Machine-learning estimates, not calculations

compound & symmetry & system & method & remark & result \\
\hline
C (carbon) & Fd-3m, no. 227 & interstitial Au diffusion, diamond-cubic, q=0 & estimated HSE06 & - & migration barrier 1.21 eV \\
4H-silicon carbide & - & F$_\text{Si}$–V$_\text{Si}$ complex & ML-estimated HSE06 & - & association energy for F$_\text{Si}^{2+}$ + V$_\text{Si}^{0}$ → (F$_\text{Si}$–V$_\text{Si}$)$^{2+}$ (positive means attraction) 1.94 eV \\
α-aluminum oxide & R-3c, no. 167 & Co$_\text{i}$–F$_\text{i}$ complex & surrogate HSE06 & - & association energy for Co$_\text{i}^{3+}$ + F$_\text{i}^{0}$ → (Co$_\text{i}$–F$_\text{i}$)$^{3+}$ (positive means attraction) 0.39 eV \\
InGaZnO$_{4}$ (IGZO) & P2/m, no. 10 & Be$_\text{Zn}$–Si$_\text{O}$ complex, an ordered alloy & ML-HSE06 & - & association energy for Be$_\text{Zn}^{0}$ + Si$_\text{O}^{2-}$ → (Be$_\text{Zn}$–Si$_\text{O}$)$^{2-}$ (positive means attraction) 0.4 eV \\
2H-molybdenum disulphide & - & Si$_\text{Mo}$–Ti$_\text{Mo}$ complex & ML-HSE06 & - & association energy for neutral defects (positive means attraction) 0.22 eV \\
anatase titania & - & Al$_\text{Ti}$–B$_\text{Ti}$ complex & surrogate HSE06 & - & association energy for Al$_\text{Ti}^{0}$ + B$_\text{Ti}^{0}$ → (Al$_\text{Ti}$–B$_\text{Ti}$)$^{0}$ (positive means attraction) 0.93 eV \\
wurtzite ZnO & P63mc & P on Zn's site next to interstitial Cr & surrogate HSE06 & - & association energy for P$_\text{Zn}^{+}$ + Cr$_\text{i}^{0}$ → (P$_\text{Zn}$–Cr$_\text{i}$)$^{+}$ (positive means attraction) 1.05 eV \\
ZrSiO$_{4}$ (zirconium orthosilicate) & I4$_{1}$/amd, no. 141 & In$_\text{Si}$–Sc$_\text{Si}$ complex & ML-estimated HSE06 & shallow levels aren't counted & (-/0) CTL above the VBM 0.84 eV \\
GeO$_{2}$ (germania) & P4$_{2}$/mnm, no. 136 & interstitial Fe diffusion, rutile, q=+3 & ML-predicted r2SCAN & - & migration barrier 0.84 eV \\
Si (silicon) & Fd-3m, no. 227 & diffusion of the Ta$_\text{Si}$-V$_\text{Si}$ complex, diamond-cubic, q=+2 & ML-r2SCAN & - & migration barrier 2.04 eV \\
hexagonal lanthana & P-3m1, no. 164 & Si$_\text{La}$–W$_\text{La}$ complex & surrogate HSE06 & shallow levels aren't counted & (2+/3+) CTL above the VBM 2.98 eV \\
HfZrO$_{4}$ (HZO) & Pc, no. 7 & Fe$_\text{Zr}$–Mn$_\text{Hf}$ complex, an ordered alloy & estimated HSE06 & - & association energy for Fe$_\text{Zr}^{0}$ + Mn$_\text{Hf}^{0}$ → (Fe$_\text{Zr}$–Mn$_\text{Hf}$)$^{0}$ (positive means attraction) 0.26 eV \\